| crystal | symmetry | method | remark | minimum lattice thermal conductivity [W/(m K)] |
|---|---|---|---|---|
| SrY2Te3 | P-3m1 | ML-r2SCAN+rVV10 | probably metallic, and in good metals electrons carry most of the heat | 0.46 |
| Na4Np3Tl2Br18 | P4_2/mnm | ML-r2SCAN+rVV10 | probably metallic, and in good metals electrons carry most of the heat | 0.24 |
| Ta5VSn2 | P-4m2 | ML-r²SCAN | probably metallic, and in good metals electrons carry most of the heat | 0.66 |
| Ca2LaNbO6 | R3 | ML-r²SCAN | - | 1.2 |